{"compound": "Li3Zn4SbS8", "space_group": "#81", "method": "ML-r²SCAN", "electronic part of the relative permittivity at the r²SCAN level": 5.3}